# Estimates from a network trained on simulations

4H-SiC/amorphous Ti<sub>0.9</sub>Y<sub>0.1</sub>O<sub>1.19</sub>N<sub>0.51</sub> interface by ML-r2SCAN with hybrid band edges (remark: a learned potential made the glass; this method failed a lab check) → electron barrier -0.87 eV
4H-SiC/amorphous Ga<sub>0.8</sub>Mg<sub>0.2</sub>O<sub>1.02</sub>P<sub>0.25</sub> interface by ML-r2SCAN with hybrid band edges (remark: a learned potential made the glass; this method failed a lab check) → electron barrier -0.58 eV
GaN/amorphous Si<sub>2</sub>Ta<sub>2</sub>O<sub>9</sub> interface by ML-r2SCAN with hybrid band edges (remark: a learned potential made the glass; this method failed a lab check) → electron barrier 1.89 eV
InSb/amorphous LuTaO<sub>4</sub> interface by ML-r2SCAN with hybrid band edges (remark: a learned potential made the glass; this method failed a lab check) → electron barrier 2.89 eV
amorphous Ti0.8Al0.2O1.9 on 4H-SiC by ML-r2SCAN with hybrid band edges (remark: a learned potential made the glass; this method failed a lab check) → electron barrier -0.31 eV
amorphous Al0.5P0.5O1.22N0.52 on monolayer MoS2 by ML-r2SCAN with hybrid band edges (remark: a learned potential made the glass; this method failed a lab check) → electron barrier 2.55 eV
4H-SiC/amorphous CaSiO<sub>3</sub> interface by ML-r2SCAN with hybrid band edges (remark: a learned potential made the glass; this method failed a lab check) → electron barrier 1.48 eV
amorphous Si0.8Mg0.2O1.8 on monolayer WSe2 by ML-r2SCAN with hybrid band edges (remark: a learned potential made the glass; this method failed a lab check) → electron barrier 2.08 eV
amorphous In0.7Er0.3O1.5 on monolayer MoTe2 by ML-r2SCAN with hybrid band edges (remark: a learned potential made the glass; this method failed a lab check; 4f levels left out) → electron barrier -0.21 eV
1L-WSe<sub>2</sub>/amorphous In<sub>0.7</sub>Ti<sub>0.3</sub>O<sub>1.65</sub> interface by ML-r2SCAN with hybrid band edges (remark: a learned potential made the glass; this method failed a lab check) → electron barrier -0.79 eV
amorphous Tm0.8Ge0.2O1.6 on 4H-SiC by ML-r2SCAN with hybrid band edges (remark: a learned potential made the glass; this method failed a lab check; 4f levels left out) → electron barrier 0.21 eV
InGaAs<sub>2</sub>/amorphous Ti<sub>0.8</sub>Zr<sub>0.2</sub>O<sub>2</sub> interface by ML-r2SCAN with hybrid band edges (remark: a learned potential made the glass; this method failed a lab check) → electron barrier 1.52 eV